## tetragonal CaHf4Ag5 in P4/mmm, #123
ML-r2SCAN results
elastic constant C12: 76 GPa

## triclinic YSc2As24Rh7 in P1, #1
ML-r2SCAN results
total DOS at the Fermi energy: 0.193 per eV per atom

## monoclinic MnHf2S4 in C2/m, #12
ML-r2SCAN results
Poisson's coefficient ν: 0.248

## orthorhombic CdZn2O3 in Cmmm, #65, (111)-oriented surface
ML-r2SCAN results
occupied surface-state energy referenced to the valence band top: 0.169 eV